{"formula": "amorphous HfSiO₄ with an Al₃Ba overlayer, interfacial oxygen 2 nm⁻²", "xc": "ML-r²SCAN", "remark": "a learned potential made the glass", "ideal work of separation with unrelaxed surfaces [J/m2]": 1.6}
{"formula": "amorphous HfSiO₄ with a SiTi overlayer", "xc": "ML-r²SCAN", "remark": "a learned potential made the glass", "ideal work of separation with unrelaxed surfaces [J/m2]": 1.4}
{"formula": "amorphous ZrO₂ with a crystalline Hf₃Y overlayer", "xc": "ML-r²SCAN", "remark": "a learned potential made the glass", "ideal work of separation with unrelaxed surfaces [J/m2]": 4.7}
{"formula": "amorphous HfO₂ with a largely disordered MgV overlayer", "xc": "ML-r²SCAN", "remark": "a learned potential made the glass", "ideal work of separation with unrelaxed surfaces [J/m2]": 2.7}
{"formula": "crystalline Nb3TaN4 on amorphous HfO2", "xc": "ML-r²SCAN", "remark": "a learned potential made the glass", "ideal work of separation with unrelaxed surfaces [J/m2]": 1.9}
{"formula": "amorphous HfO₂ with a Re₃Y overlayer", "xc": "ML-r²SCAN", "remark": "a learned potential made the glass", "ideal work of separation with unrelaxed surfaces [J/m2]": 3.3}
{"formula": "amorphous Al₂O₃ with an InNi overlayer, interfacial oxygen 4.5 nm⁻²", "xc": "ML-r²SCAN", "remark": "a learned potential made the glass", "ideal work of separation with unrelaxed surfaces [J/m2]": 2.1}
{"formula": "amorphous SiO₂ with a crystalline WZrN₂ overlayer", "xc": "ML-r²SCAN", "remark": "a learned potential made the glass", "ideal work of separation with unrelaxed surfaces [J/m2]": 0.8}
{"formula": "Sb3Mo on amorphous HfO2", "xc": "ML-r²SCAN", "remark": "a learned potential made the glass", "ideal work of separation with unrelaxed surfaces [J/m2]": 0.3}
{"formula": "CrFe on amorphous ZrO2 with 2 O/nm² between them", "xc": "ML-r²SCAN", "remark": "a learned potential made the glass", "ideal work of separation with unrelaxed surfaces [J/m2]": 3.0}
{"formula": "amorphous Al₂O₃ with a crystalline Zr₃HfN₄ overlayer", "xc": "ML-r²SCAN", "remark": "a learned potential made the glass", "ideal work of separation with unrelaxed surfaces [J/m2]": 1.3}
{"formula": "largely disordered CdZr on amorphous ZrO2", "xc": "ML-r²SCAN", "remark": "a learned potential made the glass", "ideal work of separation with unrelaxed surfaces [J/m2]": 3.2}